Learned estimates of DFT results for materials that may not exist.

We ran ML-r2SCAN+rVV10 with HSE06 band edges on P213 CoSi(100) on I4/mmm Ca4Bi2O(001) (remark: this method failed a lab check) and found that its Schottky barrier height for electrons is 0.77 eV.
We ran ML-r2SCAN+rVV10 with HSE06 band edges on a ScGe (001)/Mg2GeO4 (111) Schottky contact (remark: this method failed a lab check) and found that its Schottky barrier height for electrons is 0.91 eV.
We ran ML-r2SCAN+rVV10 with HSE06 band edges on a Mo (110)/MgS (100) Schottky contact (remark: this method failed a lab check) and found that its Schottky barrier height for electrons is 0.47 eV.
We ran ML-r2SCAN+rVV10 with HSE06 band edges on a Mo5Si3 (100)/SnWO4 (010) Schottky contact (remark: this method failed a lab check) and found that its Schottky barrier height for electrons is 0.10 eV.